Q: What does ML-RPBE give for a (110)-oriented surface of inverse spinel Al2NiO4 in Imma?
A: The DFT-RPBE CH3 adsorption energy is 0.72 eV.